A fitted model's guesses for possibly hypothetical materials

CaAg/AlSb(110) interface
functional: ML-r2SCAN
interface energy: -0.76 J/m²

PtSn on β-Ga2O3(100)
functional: ML-r2SCAN
interface energy: 1.48 J/m²

Al/O-terminated diamond(100) interface
functional: ML-r2SCAN
interface energy: -5.24 J/m²

ScNiSi/InGaAs<sub>2</sub>(001) interface
functional: ML-r2SCAN
interface energy: 0.23 J/m²